Estimates for ideal, clean interfaces

R-3m KErTe2(0001) on Pnma SrCaSn(001) was studied in surrogate r2SCAN+rVV10, where its W_sep equals 0.58 J m-2.